amorphous 52ZrO2–48SiO2 (mol%) by ML-r²SCAN with HSE06's shift (remark: a learned potential made the glass; this method failed a lab check) → refractive index at 633 nm 1.84
rhombohedral Ge3 Se8 Ti1 (space group R-3m) by ML-r²SCAN+rVV10 → volume 23 Å³/atom